Assume the ML-estimated c lattice parameter of Zr3SnS6 (P6322, #182) is 0.75 nm.

The room-temperature ML-estimated cell parameter c for SrCsSeF [P4/nmm, #129] is approximately 15.99 Å.

Figure 3. Structure of SrTa6Cd6 (P6/mmm, #191), whose ML-estimated cell parameter c is 11.70 Å.